Task: estimate the ML-r2SCAN+rVV10 result for CdCo2S3 [Cc].
Answer: average LTC at room temperature excluding isotope scattering, from r2SCAN Boltzmann transport calculations 9.7 W m⁻¹ K⁻¹

Task: estimate the ML-r2SCAN+rVV10 result for SnO [Pmn21] (at 300 K).
Answer: κ_lat without phonon-isotope scattering 11.3 W m⁻¹ K⁻¹

Task: estimate the ML-DFT-r2SCAN result for Mg4HgS5 [I-4m2] (T = 300 K).
Answer: κ_lat without phonon-isotope scattering 5.2 W m⁻¹ K⁻¹

Task: estimate the ML-r2SCAN+U result for Co2MnTiO6 [P21/c] (T = 300 K).
Answer: κ_lat without phonon-isotope scattering 7.0 W m⁻¹ K⁻¹

Task: estimate the ML-DFT-r2SCAN result for Sr6HfO8 [Fm-3m] (at 300 K).
Answer: κ_lat without phonon-isotope scattering 4.7 W m⁻¹ K⁻¹

Q: What does ML-DFT-r2SCAN give for BaTa8CrPbO18 [C2/m]?
A: The average LTC at room temperature excluding isotope scattering, from r2SCAN Boltzmann transport calculations is 3.16 W m⁻¹ K⁻¹.

Q: What does ML-r2SCAN+rVV10 give for Pb3SeS4 [Pmn21]?
A: The average LTC at room temperature excluding isotope scattering, from r2SCAN Boltzmann transport calculations is 0.67 W m⁻¹ K⁻¹.

Task: estimate the ML-DFT-r2SCAN result for Eu2TiO3Cl2 [I4/m] (at 300 K).
Answer: κ_lat without phonon-isotope scattering 1.96 W m⁻¹ K⁻¹

Task: estimate the ML-r2SCAN+rVV10 result for KYS2 [I41/amd].
Answer: average LTC at room temperature excluding isotope scattering, from r2SCAN Boltzmann transport calculations 5.1 W m⁻¹ K⁻¹

Q: What does ML-DFT-r2SCAN give for MgBO2F [Pbca] (T = 300 K)?
A: The κ_lat without phonon-isotope scattering is 8.2 W m⁻¹ K⁻¹.

Task: estimate the ML-r2SCAN+rVV10 result for Sn3IrO8 [C2/m] (T = 300 K).
Answer: κ_lat without phonon-isotope scattering 39 W m⁻¹ K⁻¹

Q: What does ML-r2SCAN+rVV10 give for CuSiGaSe3 [Cm]?
A: The average LTC at room temperature excluding isotope scattering, from r2SCAN Boltzmann transport calculations is 7.3 W m⁻¹ K⁻¹.

Q: What does ML-r2SCAN+U give for Y3(PO4)2 [P21/c] (T = 300 K)?
A: The κ_lat without phonon-isotope scattering is 2.96 W m⁻¹ K⁻¹.

Q: What does ML-DFT-r2SCAN give for Mg6TaO8 [Cmme] (T = 300 K)?
A: The κ_lat without phonon-isotope scattering is 7.9 W m⁻¹ K⁻¹.

Task: estimate the ML-DFT-r2SCAN result for CaCdP2O7 [P-42m] (T = 300 K).
Answer: κ_lat without phonon-isotope scattering 1.89 W m⁻¹ K⁻¹

Task: estimate the ML-DFT-r2SCAN result for AgCd2InS4 [I-4].
Answer: average LTC at room temperature excluding isotope scattering, from r2SCAN Boltzmann transport calculations 1.92 W m⁻¹ K⁻¹